Neural-network predictions for materials that may not exist:

At the ML-r²SCAN shifted to the HSE06 gap level, CaAcScO4 in I4mm shows an E_onset (direct absorption, α = 1/μm) of 5.47 eV. According to ML-r²SCAN shifted to the HSE06 gap, monoclinic ZnBiO4B in #14 has an E_onset (direct absorption, α = 1/μm) of 4.68 eV. At the ML-r²SCAN+U shifted to the HSE06 gap level, monoclinic PuKCsI3Cl3 in #12 shows an E_onset (direct absorption, α = 1/μm) of 1.68 eV. According to ML-r²SCAN+rVV10 shifted to the HSE06 gap, rhombohedral LaHIF in #166 has an E_onset (direct absorption, α = 1/μm) of 4.55 eV. According to ML-r²SCAN+rVV10 shifted to the HSE06 gap, P20S3 in Pc has an E_onset (direct absorption, α = 1/μm) of 2.34 eV. According to ML-r²SCAN shifted to the HSE06 gap, tetragonal TaZrScO6 in #102 has an E_onset (direct absorption, α = 1/μm) of 5.41 eV. At the ML-r²SCAN+rVV10 shifted to the HSE06 gap level, monoclinic C5HBrClN3Se in #14 shows an E_onset (direct absorption, α = 1/μm) of 2.32 eV. According to ML-r²SCAN+rVV10 shifted to the HSE06 gap, triclinic LuEr3K12Br24 in #1 has an E_onset (direct absorption, α = 1/μm) of 5.66 eV. At the ML-r²SCAN+rVV10 shifted to the HSE06 gap level, tetragonal Sn2ZnSiO5 in #81 shows an E_onset (direct absorption, α = 1/μm) of 3.15 eV. At the ML-r²SCAN shifted to the HSE06 gap level, CaB2O6 in Immm shows an E_onset (direct absorption, α = 1/μm) of 6.05 eV. At the ML-r²SCAN+rVV10 shifted to the HSE06 gap level, cubic SnK4SiSe6 in #221 shows an E_onset (direct absorption, α = 1/μm) of 2.68 eV. At the ML-r²SCAN+rVV10 shifted to the HSE06 gap level, ScAgTeS in R-3m shows an E_onset (direct absorption, α = 1/μm) of 2.15 eV. At the ML-r²SCAN shifted to the HSE06 gap level, triclinic Ag2CaSiF8 in #1 shows an E_onset (direct absorption, α = 1/μm) of 5.00 eV. At the ML-r²SCAN shifted to the HSE06 gap level, orthorhombic V2Cu3BaO8Cl2 in #72 shows an E_onset (direct absorption, α = 1/μm) of 3.19 eV. At the ML-r²SCAN+rVV10 shifted to the HSE06 gap level, triclinic N17H15ClO2S in #2 shows an E_onset (direct absorption, α = 1/μm) of 4.40 eV. At the ML-r²SCAN+rVV10 shifted to the HSE06 gap level, monoclinic SnMgK2Se4 in #15 shows an E_onset (direct absorption, α = 1/μm) of 2.60 eV. According to ML-r²SCAN+rVV10 shifted to the HSE06 gap, CdZn4Te4Se in Imm2 has an E_onset (direct absorption, α = 1/μm) of 2.08 eV. According to ML-r²SCAN+rVV10 shifted to the HSE06 gap, orthorhombic Pd2La2S5 in #63 has an E_onset (direct absorption, α = 1/μm) of 1.59 eV. According to ML-r²SCAN shifted to the HSE06 gap, Ba3Sc2O5Se in P4/mmm has an E_onset (direct absorption, α = 1/μm) of 3.90 eV. At the ML-r²SCAN+rVV10 shifted to the HSE06 gap level, cubic Ca3SbBr3 in #221 shows an E_onset (direct absorption, α = 1/μm) of 2.37 eV. According to ML-r²SCAN shifted to the HSE06 gap, monoclinic Nb2Mg2CuO8 in #15 has an E_onset (direct absorption, α = 1/μm) of 3.78 eV. At the ML-r²SCAN shifted to the HSE06 gap level, BaMg3GeN4 in P-1 shows an E_onset (direct absorption, α = 1/μm) of 3.41 eV. According to ML-r²SCAN shifted to the HSE06 gap, orthorhombic ScHfYO5 in #62 has an E_onset (direct absorption, α = 1/μm) of 5.91 eV. At the ML-r²SCAN shifted to the HSE06 gap level, triclinic K2LiSr2TiSi7O20H in #2 shows an E_onset (direct absorption, α = 1/μm) of 5.39 eV. According to ML-r²SCAN shifted to the HSE06 gap, CaHo2Pu3Au3S10 in P21 has an E_onset (direct absorption, α = 1/μm) of 1.86 eV. At the ML-r²SCAN shifted to the HSE06 gap level, monoclinic MnBaSb2S6 in #15 shows an E_onset (direct absorption, α = 1/μm) of 2.26 eV. At the ML-r²SCAN+rVV10 shifted to the HSE06 gap level, rhombohedral Al2Zn3Se6 in #146 shows an E_onset (direct absorption, α = 1/μm) of 3.01 eV. According to ML-r²SCAN+rVV10 shifted to the HSE06 gap, monoclinic Ce2TlRb3S6 in #12 has an E_onset (direct absorption, α = 1/μm) of 1.52 eV. At the ML-r²SCAN+U shifted to the HSE06 gap level, monoclinic MoCo2F8 in #15 shows an E_onset (direct absorption, α = 1/μm) of 3.13 eV. At the ML-r²SCAN+U shifted to the HSE06 gap level, triclinic CrFeCa2O6 in #1 shows an E_onset (direct absorption, α = 1/μm) of 1.74 eV. According to ML-r²SCAN+U shifted to the HSE06 gap, triclinic Mo3CaF20 in #2 has an E_onset (direct absorption, α = 1/μm) of 5.18 eV. At the ML-r²SCAN+rVV10 shifted to the HSE06 gap level, orthorhombic RbCsP3 in #69 shows an E_onset (direct absorption, α = 1/μm) of 1.61 eV.